Estimates, from a fitted model

For each compound: ML-estimated coefficient of linear thermal expansion [10⁻⁶/K]; ML-estimated melting point T_m [K]
manganese copper sulfide MnCuS2 7.4 1226
PbGe2S2O8 13 987
ytterbium cobalt iridium carbide YbCo0.8Ir0.2C2 9 1692
KAl(WO4)2 12 1359
hafnium sulphate 9 1112
intermetallic Ti1.89Cr1.11 10 1625
hafnium silicide Hf5Si3 9 2824
Cu0.9Zn1.1 19 1005